Fm-3m TiC(100) on Ima2 Ca2Al2O5(010) by ML-r2SCAN+rVV10 (remark: this method failed a lab check) → work of separation 1.29 J m⁻²
(110) tetragonal In2Pt9Ta surface (space group P4/mmm) by ML-DFT (r2SCAN) → work function 4.70 eV